Q: What does ML-r²SCAN give for the (31-2) facet of Sc8MgZr2 in C2/m?
A: The work function is 3.60 eV.

Task: estimate the ML-r²SCAN result for the (40-3) facet of SrMg3Sn2 in C2/m.
Answer: work function 3.66 eV

Task: estimate the ML-r²SCAN result for the (001) facet of Hf4NiRu3 in Pmmm.
Answer: work function 4.22 eV

Q: What does ML-r²SCAN give for the (01-15) facet of In3S2 in R-3m?
A: The work function is 4.15 eV.

Task: estimate the ML-r²SCAN result for the (111) surface of TlBaN in P4/nmm.
Answer: work function 2.79 eV

Q: What does ML-DFT-LDA give for the (010) facet of Rh3Co in P-1?
A: The work function is 5.18 eV.

Task: estimate the ML-r²SCAN result for the (103) surface of Ta2Sn3Te4 in C2/m.
Answer: work function 4.37 eV

Q: What does ML-r²SCAN+rVV10 give for the (10-12) facet of Ba5Bi3 in P6_3/mcm?
A: The work function is 2.74 eV.

Task: estimate the ML-r²SCAN result for the (10-11) facet of InSi2Ge4Te8 in R-3.
Answer: work function 4.83 eV

Task: estimate the ML-r²SCAN+D4 result for the (010) surface of MgPd5Se in Cmmm.
Answer: work function 5.06 eV

Q: What does ML-r²SCAN+rVV10 give for the (103) facet of NaSc2O3 in Immm?
A: The work function is 2.58 eV.

Q: What does ML-r²SCAN give for the (110) surface of LaIr2Ga2 in P4/nmm?
A: The work function is 3.83 eV.

Task: estimate the ML-r²SCAN+rVV10 result for the (102) facet of Sr3Ga8SiGeAu in P4/nmm.
Answer: work function 3.73 eV

Task: estimate the ML-r²SCAN result for the (10-17) surface of PrPaC2 in R-3m.
Answer: work function 2.30 eV

Q: What does ML-GGA-PBEsol give for the (041) surface of HfVB3 in Cmcm?
A: The work function is 4.32 eV.

Task: estimate the ML-r²SCAN result for the (122) facet of Zr3Si in Pnma.
Answer: work function 3.62 eV

Q: What does ML-GGA-PBEsol give for the (211) facet of Ag2HfIn in Fm-3m?
A: The work function is 4.22 eV.

Task: estimate the ML-r²SCAN result for the (011) facet of La6NiPdRh16 in Pnma.
Answer: work function 3.25 eV

Q: What does ML-r²SCAN+rVV10 give for the (01-15) surface of MgZn in R-3m?
A: The work function is 3.90 eV.

Task: estimate the ML-r²SCAN result for the (0001) surface of Nb2SnC in P63/mmc.
Answer: work function 4.83 eV

Task: estimate the ML-r²SCAN result for the (0001) facet of Mg3Al4 in R-3m.
Answer: work function 3.78 eV

Task: estimate the ML-r²SCAN result for the (110) facet of Sr3S in Pnma.
Answer: work function 2.57 eV

Task: estimate the ML-r²SCAN result for the (10-10) surface of Y4InN3 in P63/mmc.
Answer: work function 2.69 eV

Task: estimate the ML-r²SCAN result for the (101) facet of Sr2Zn5Sc3 in Ibam.
Answer: work function 3.10 eV